compound; space group; method; remark; result
Zn(0001) on ReB2(11−20) (rhenium diboride structure); -; ML-r2SCAN+rVV10; this method failed a lab check; Young's contact angle 0 °
Ag2AsBePd6; No. 148; ML-r2SCAN; -; absorptive part ε_2 of the interband dielectric function averaged from 800 to 2500 nm 35.9